Estimates only: a machine-learned model predicted what each named method would give, and no value below is a calculation or measurement. Some random noise has been added.

We report the ML-estimated DFT-r2SCAN segregation energy (minimum dopant energy over interface sites minus its energy within the semiconductor) for an interface between TiPt3 and Ge(001) containing a single magnesium atom replacing Ge (remark: an idealized interface) as -1.6 eV.
What does ML-estimated DFT-r2SCAN give for the interfacial segregation energy of interstitial zirconium at the plane of contact between Cr (bcc) and Si(111) (remark: an idealized interface)? about -2.78 eV.
[ML-estimated DFT-r2SCAN] The interfacial dopant segregation energy for NbGe2 (CrSi2 type) on Si(001) with zinc substituting for Si at the interface (remark: an idealized interface) is -1.7 eV.
For an interface between LaH2 and Si(111) containing nitrogen on the Si sublattice (remark: an idealized interface), ML-estimated DFT-r2SCAN gives the segregation energy (minimum dopant energy over interface sites minus its energy within the semiconductor) as -0.7 eV.
Within ML-estimated DFT-r2SCAN, the segregation energy (minimum dopant energy over interface sites minus its energy within the semiconductor) for phosphorus occupying one Si site at the plane of contact between Pd5B2 and Si(001) (remark: an idealized interface) comes to -1.13 eV.
For reference, the ML-estimated DFT-r2SCAN segregation energy (minimum dopant energy over interface sites minus its energy within the semiconductor) for a single palladium interstitial placed at the Cr3Ga-on-Si(001) interface (remark: an idealized interface) is about -2.3 eV.
The table lists the ML-estimated DFT-r2SCAN interfacial segregation energy for the vanadium interstitial at the junction of TaN (rock salt) and Si(111) (remark: an idealized interface) as about -1.4 eV.
This section concerns the RhSi (FeSi type)/SiGe(001) heterointerface hosting the chlorine interstitial (remark: an idealized interface), whose dopant segregation energy (positive if the dopant prefers the semiconductor interior to every interface site) in ML-estimated DFT-r2SCAN is -2.5 eV.
Using ML-estimated DFT-r2SCAN, we find that the segregation energy (best interface site versus semiconductor bulk, negative values favour pile-up) for the Os/Si(110) interface with the Au_i defect (remark: an idealized interface) is -2.13 eV.
Based on ML-estimated DFT-r2SCAN, the interface segregation energy (lowest-energy interface site minus semiconductor bulk site) for boron occupying one Si site at the interface between La and SiGe(110) (remark: an idealized interface) is estimated at -0.25 eV.
Note on the Ge_Si substitutional defect in the interfacial region of Cd (hcp)/Si(111) (remark: an idealized interface): interface segregation energy (lowest-energy interface site minus semiconductor bulk site) with ML-estimated DFT-r2SCAN is about -0.3 eV.
